# Surrogate-model predictions for possibly hypothetical materials (not calculations)

Os₁₁CoAl₁₂ in P4/mmm, No. 123 was studied in ML-r²SCAN, quasi-harmonic to first order, where its mean linear thermal expansion at 300 K by r2SCAN equals 7 10⁻⁶/K.
Within ML-HSE06 with spin–orbit coupling, GaP0.3125Sb0.6875/In0.5625Al0.4375As on GaAs(110) (remark: this method failed a lab check) is found to have a hole barrier from the first layer into the second of 0.8 eV.
SrCaTi₄Pb₂O₁₂ in P1, No. 1 was studied in ML-HSE06, where its predicted band gap equals 3.1 eV.
Within ML-r²SCAN with HSE06 band edges, In₂AsP (001) covered by IrTe₂ (remark: this method failed a lab check) is found to have an electron barrier of 0.1 eV.
A neutral Ir vacancy in NdIr11 in I41/amd (Ir-rich) was studied in ML-r2SCAN, where its formation energy equals 0.9 eV.
Zn2ZrGeN4 in Pmn21 was studied in ML-r2SCAN, where its formation energy equals -0.7 eV per atom.
Mg₂HgZnSe₄ in I4̄2m, No. 121 was studied in ML-r2SCAN, where its electronic permittivity equals 5.9.
A Caᵢ center in Ca₂TiSnO₆ in P2₁/c, No. 14 was studied in an ML model of the study of a defect (r²SCAN, against HSE06's band edges) (remark: further charges may be stable), where its defect's formation energy in mid-gap, under the growth that favours it equals 3.5 eV.
Within ML-r2SCAN, a (101) slab of La₅Al₂Bi in I4/mcm, No. 140 is found to have a surface energy of 0.9 J/m².
A (0001) slab of Cu₁₃Be₃Ge₂ in P6̄m2, No. 187 was studied in ML-RPBE, where its adsorption energy of HCOO by RPBE equals -1.4 eV.
The (001) surface of RuAsS in P21/c was studied in ML-r2SCAN, where its surface energy equals 1.3 J/m².
Within ML-r²SCAN with HSE06 band edges, β-Ga₂O₃ (010) covered by YIr₂ (remark: this method failed a lab check) is found to have an electron barrier of 0.5 eV.
the Sc₀.₇Nb₀.₃O₁.₈/GaN heterojunction was studied in ML-r²SCAN with hybrid band edges (remark: a learned potential made the glass; this method failed a lab check), where its electron barrier equals 1.3 eV.
amorphous Ir69Si16Ga15 oxide was studied in ML-r²SCAN with HSE06's shift (remark: a learned potential made the glass; this method failed a lab check), where its predicted Tauc gap equals 3.8 eV.
Within ML-r²SCAN+rVV10, Hf₂Ti₃Ge₄ in Pnma, No. 62 is found to have a bulk modulus of 149 GPa.
A (101̄) slab of CuZnHfTe₃ in C2/m, No. 12 was studied in ML-r2SCAN, where its work function equals 4.2 eV.